compound, space group, system, functional, remark, result
Al16Ga15Ti16Y, P-3m1, -, ML-r2SCAN, -, bulk modulus 115 GPa
"SiO2/HfO2 (amorphous, oxide dipole layer with Mg/Nd = 50/50)", -, -, ML-r2SCAN, a learned potential made the glass; this method failed a lab check; the HfO2 is largely crystalline, threshold voltage shift -0.476 V
Ca3Cu2NiO16P4, P21, -, ML-r2SCAN+U, -, modulus of rigidity (G) 42.0 GPa
Ga(010) contact to 1L-ZrNCl, -, -, ML-r2SCAN+rVV10, -, work of separation without relaxation 0.19 J m-2
Ca(111) on NbN(001) (rock salt structure), -, -, ML-r2SCAN+rVV10, this method failed a lab check, work of separation W_sep 1.55 J m-2
Ni2V2Zr, I4/mmm, -, ML-r2SCAN, -, formation enthalpy -0.21 eV atom⁻¹
LaGaxSc1−xO3 (x = 0.75)/CaSnO3 on KTa0.25Nb0.75O3(001), -, -, an ML model of a dielectric-dependent hybrid + spin-orbit coupling, this method failed a lab check, conduction band discontinuity ΔEc (positive if higher in CaSnO3) -2.30 eV
AlLiTe2, I-42d, "silicon substitutional on aluminum, Δμ at the growth limit of lowest defect ΔHf", ML-r2SCAN+rVV10 with HSE06 band edges, further charges may be stable, formation energy for EF in the middle of the band gap 0.85 eV
InScTe3(11-20) slab, R3m, -, ML-r2SCAN, -, r²SCAN adsorption energy of H 0.36 eV
Mg2Ir5Be4, Pbam, (100) surface, ML-r2SCAN, -, surface energy 2.28 J m-2
film of VRh3(111) on PtP2(100), -, -, ML-r2SCAN+rVV10 with HSE06 band edges, this method failed a lab check, electron barrier height 1.01 eV
Pnma SnSe(100) on Pbcn CaB2O4(001), -, -, ML-r2SCAN+rVV10 with HSE06 band edges, -, valence band discontinuity ΔEv (positive if higher in SnSe) 3.16 eV
Ge3Sr(10-10) slab, P63/mmc, -, ML-r2SCAN, -, work function 2.67 eV
As4La5S(310) slab, I4/m, -, ML-r2SCAN, -, work function 3.05 eV
6H-SiC(000-1) contacted by RhPb, -, -, ML-r2SCAN with HSE06 band edges, this method failed a lab check, electron barrier height 1.13 eV
"amorphous Ge–Si–Sb–Se (49 at.% Ge, 16 at.% Si, 9 at.% Sb and 26 at.% Se)", -, -, ML-HSE06, a learned potential made the glass, estimated energy gap excluding band tails 1.57 eV